Surrogate-model predictions

Formula	Case	Theory	Binding energy (positive if they attract) (B_Hf(0) + B_Hf(+1) → B_Hf–B_Hf(+1)) [eV]
monoclinic HfO2	B on Hf's site next to B on Hf's site	ML-estimated HSE06	1.88